Machine-learning estimates, not calculations

{"compound": "wurtzite AlN", "space_group": "P63mc", "system": "Ge on Al's site next to K on Al's site", "method": "surrogate HSE", "remark": "shallow levels aren't counted", "(1-/3-) CTL below the CBM [eV]": 0.08}
{"compound": "monoclinic HfO2", "space_group": "P2_1/c", "system": "Li–vacancy complex (Li_Hf–Va_Hf)", "method": "surrogate HSE", "remark": "shallow levels aren't counted", "(0/1-) CTL above the VBM [eV]": 1.07}
{"compound": "diamond cubic Si", "space_group": "Fd-3m", "system": "P on Si's site next to W on Si's site", "method": "ML-predicted HSE", "remark": "shallow levels aren't counted", "(2+/1+) CTL above the VBM [eV]": 0.16}
{"compound": "zinc-blende SiGe", "system": "As–C complex (As_Ge–C_i), compositionally ordered alloy", "method": "ML-HSE", "complex binding energy for As_Ge[1+] + C_i[2-] -> (As_Ge-C_i)[1-] (positive means attraction) [eV]": 1.12}
{"compound": "GaN", "system": "Zr–Mn complex (Zr_Ga–Mn_i)", "method": "ML-HSE", "complex binding energy for Zr_Ga[1+] + Mn_i[2+] -> (Zr_Ga-Mn_i)[3+] (positive means attraction) [eV]": -0.84}
{"compound": "β-Ga2O3", "system": "vacancy-mediated K diffusion on the Ga sublattice, -5 charge state", "method": "ML-estimated HSE", "migration barrier [eV]": 2.3}
{"compound": "alpha-Al2O3", "space_group": "R-3c", "system": "As–Ga complex (As_Al–Ga_Al)", "method": "ML-HSE", "remark": "shallow levels aren't counted", "(2+/1+) CTL above the VBM [eV]": 3.83}
{"compound": "3C-SiC", "system": "O–Pd complex (O_C–Pd_Si)", "method": "ML-HSE", "remark": "shallow levels aren't counted", "(1+/0) CTL above the VBM [eV]": 0.8}
{"compound": "monoclinic ZrO2", "system": "vacancy-mediated C diffusion on the O sublattice, -2 charge state", "method": "ML-HSE", "migration barrier [eV]": 2.92}
{"compound": "Ge", "system": "interstitial Si (Si_i) diffusion, +2 charge state", "method": "estimated HSE", "migration barrier [eV]": 1.07}
{"compound": "2H-MoS2", "space_group": "P6_3/mmc", "system": "Ba–O complex (Ba_Mo–O_S)", "method": "estimated HSE", "remark": "shallow levels aren't counted", "(1-/2-) CTL above the VBM [eV]": 0.81}
{"compound": "ZnO", "system": "Y–vacancy complex (Y_Zn–Va_O)", "method": "estimated HSE", "complex binding energy for Y_Zn[1+] + Va_O[0] -> (Y_Zn-Va_O)[1+] (positive means attraction) [eV]": -0.09}
{"compound": "sinoite (Si2N2O)", "system": "F–La complex (F_N–La_Si)", "method": "estimated HSE", "complex binding energy for neutral pair from neutral constituents (positive means attraction) [eV]": 3.47}
{"compound": "diamond (C)", "system": "S–O complex (S_C–O_i)", "method": "ML-estimated HSE", "remark": "shallow levels aren't counted", "(2+/0) CTL above the VBM [eV]": 1.06}
{"compound": "zinc-blende GaAs", "space_group": "F-43m", "system": "P on Ga's site next to interstitial Li", "method": "ML-HSE", "complex binding energy for P_Ga[0] + Li_i[1+] -> (P_Ga-Li_i)[1+] (positive means attraction) [eV]": 0.39}
{"compound": "monoclinic HfZrO4", "space_group": "Pc", "system": "Ge–P complex (Ge_Zr–P_Hf), compositionally ordered alloy", "method": "ML-predicted HSE", "complex binding energy for Fermi level at the host's own trapped hole's level (positive means attraction) [eV]": 0.49}
{"compound": "monoclinic InGaZnO4", "space_group": "P2/m", "system": "Ga–Na complex (Ga_O–Na_Ga), compositionally ordered alloy", "method": "ML-estimated HSE", "complex binding energy for neutral pair from neutral constituents (positive means attraction) [eV]": 4.98}
{"compound": "MgO", "system": "Sr–Cl complex (Sr_Mg–Cl_i)", "method": "estimated HSE", "complex binding energy for Sr_Mg[0] + Cl_i[0] -> (Sr_Mg-Cl_i)[0] (positive means attraction) [eV]": 0.36}
{"compound": "alpha-quartz SiO2", "space_group": "P3221", "system": "B on Si's site next to Be on Si's site", "method": "surrogate HSE", "remark": "shallow levels aren't counted", "(0/1-) CTL above the VBM [eV]": 2.23}
{"compound": "rutile SnO2", "space_group": "P4_2/mnm", "system": "vacancy–Ni complex (Va_Sn–Ni_i)", "method": "ML-HSE", "complex binding energy for Va_Sn[0] + Ni_i[2+] -> (Va_Sn-Ni_i)[2+] (positive means attraction) [eV]": 2.69}
{"compound": "argutite (GeO2)", "system": "Sc–F complex (Sc_Ge–F_i)", "method": "ML-predicted HSE", "remark": "shallow levels aren't counted", "(1-/2-) CTL above the VBM [eV]": 1.62}
{"compound": "hexagonal BN", "system": "O–Ni complex (O_N–Ni_i)", "method": "ML-predicted HSE", "remark": "shallow levels aren't counted", "(1+/0) CTL above the VBM [eV]": 3.27}